At the ML-r2SCAN+rVV10 level, monoclinic CuIn5S8 (space group C2, #5) shows an elastic constant C33 of 66 GPa.

According to ML-DFT-r2SCAN, monoclinic AgBa8IrSb2 (space group P2/m, #10) has an elastic constant C33 of 30 GPa.

At the ML-DFT-r2SCAN level, tetragonal CuHf5NbRu3 (space group P4/mmm, #123) shows an elastic constant C33 of 265 GPa.

At the ML-r2SCAN+rVV10 level, orthorhombic Bi2Ra4Te (space group Cmce, #64) shows an elastic constant C33 of 41 GPa.

At the ML-DFT-r2SCAN level, monoclinic CsLuO8W2 (space group C2/c, #15) shows an elastic constant C33 of 193 GPa.

According to ML-DFT-r2SCAN, orthorhombic Al2Na12Pd4SbZn3 (space group Immm, #71) has an elastic constant C33 of 50 GPa.

At the ML-DFT-r2SCAN level, Sc2ZnAg2RhAu2 (space group Pmmm) shows an elastic constant C33 of 158 GPa.

At the ML-DFT-r2SCAN level, tetragonal Al6IrLa (space group P4/mmm, #123) shows an elastic constant C33 of 168 GPa.

According to ML-r2SCAN+U, monoclinic F8PbPd2 (space group C2/c, #15) has an elastic constant C33 of 69 GPa.

At the ML-DFT-r2SCAN level, tetragonal F3ORbTe (space group P4_2/n, #86) shows an elastic constant C33 of 50 GPa.

At the ML-r2SCAN+rVV10 level, YMg2In3Se6 (space group C2/m) shows an elastic constant C33 of 86 GPa.

At the ML-DFT-r2SCAN level, PtLaSr2Sn2 (space group P-3m1) shows an elastic constant C33 of 60 GPa.

At the ML-DFT-r2SCAN level, orthorhombic AuBaMg2Zn (space group Cmc2_1, #36) shows an elastic constant C33 of 55 GPa.

According to ML-DFT-r2SCAN, LaBN2 (space group P-1) has an elastic constant C33 of 220 GPa.

According to ML-DFT-r2SCAN, orthorhombic CuGa4Sr (space group Cmcm, #63) has an elastic constant C33 of 99 GPa.

At the ML-r2SCAN+rVV10 level, monoclinic C14H11O4Cs (space group C2/c, #15) shows an elastic constant C33 of 17 GPa.